Neither calculated nor measured, every value below is a machine-learned model's estimate of what the named method would find. Some random noise has been added.

The predicted best-site segregation energy for Cr at an interstitial site at the TiPt3 (relaxed from COD 1539263)/Si (001) interface (remark: an idealized interface), using ML-r²SCAN, is about -1.46 eV.
Our ML-r²SCAN estimate of the segregation energy (minimum dopant energy over interface sites minus its energy within the semiconductor) for Be occupying one Si site at the Si (110) face beneath a layer of Nb3Sn (remark: an idealized interface) is -2.29 eV.
The interface segregation energy (referenced to the dopant inside the semiconductor, negative if the best interface site attracts it) for one N atom in place of a host Si atom at the buried interface of Hf2Si-covered SiGe (001) (remark: an idealized interface), according to ML-r²SCAN, is -4.4 eV.
With the ML-r²SCAN functional, the dopant segregation energy for Pt (fcc) on Ge (001) with interstitial Al at the interface (remark: an idealized interface) works out to -3.0 eV.
According to ML-r²SCAN, the dopant segregation energy for the Er3Si5 (AlB2 type with ordered vacancies)/Ge (110) heterointerface hosting one As atom in place of a host Ge atom (remark: an idealized interface) equals -1.16 eV.
As for a substitutional Zn atom where Tl meets Ge (110) (remark: an idealized interface), the segregation energy (dopant energy at the best interface site minus that inside the semiconductor) with ML-r²SCAN comes out at -0.4 eV.
With the ML-r²SCAN functional, the bulk-to-interface segregation energy for Na at an interstitial site sitting between the Re (hcp) film and the Si (111) surface (remark: an idealized interface) works out to about -0.4 eV.
Property: segregation energy (negative when the best interface site is more stable than a site inside the semiconductor); system: the Mo_i defect at the buried interface of LaGe-covered Si (110) (remark: an idealized interface); ML-r²SCAN value: about -2.7 eV.
